Machine-learning estimates, not calculations

When interstitial C diffusion in α-quartz SiO2 in P3221 (+2 charge state) is calculated with ML-predicted r2SCAN, the migration barrier is 1.62 eV.
When Re_Hf-Cu_i in HfO2 in Pca21 is calculated with estimated HSE06 (remark: shallow levels aren't counted), the transition level below conduction band (+4/+3) is 4.04 eV.
When B_C-Mg_C in 4H-SiC in P63mc is calculated with surrogate HSE06 (remark: shallow levels aren't counted), the transition level above valence band (+1/0) is 1.02 eV.
When P_O-Na_i in θ-Al2O3 in C2/m is calculated with estimated HSE06, the binding energy (positive if they attract) (P_O(0) + Na_i(+1) → P_O–Na_i(+1)) is 0.25 eV.